crystal & symmetry & system & theory & remark & result \\
\hline
amorphous As15Si9Te76 & - & - & ML-HSE & a learned potential made the glass & estimated gap without tail states 1.33 eV \\
W2B(001) [I4/mcm] on a WSe2(0001) [P63/mmc] substrate & - & - & ML-r2SCAN+rVV10 & this method failed a lab check & work of separation 1.42 J/m² \\
amorphous B0.8Sc0.2O1.5 on InAs & - & - & ML-r2SCAN with hybrid band edges & a learned potential made the glass; this method failed a lab check & electron barrier 4.96 eV \\
amorphous Al76Zn24 oxynitride with 52% N & - & - & ML-r2SCAN+rVV10 & a learned potential made the glass & density 3.54 g/cm³ \\
CaTb3Zn3CuGe2 & C2/c & - & ML-r²SCAN & - & resistivity at 300 K 86 μΩ cm \\
monoclinic PbMg39O40 (001) surface & C2/m & from the bulk band edges & ML-HSE & - & ionization potential 4.41 eV \\
crystalline V3MoN4 on amorphous Al2O3 & - & - & ML-r²SCAN & a learned potential made the glass & unrelaxed work of separation 1.25 J/m² \\
monoclinic La5Co2 (130) surface & C2/c & - & ML-r2SCAN+rVV10 & - & work function 2.78 eV \\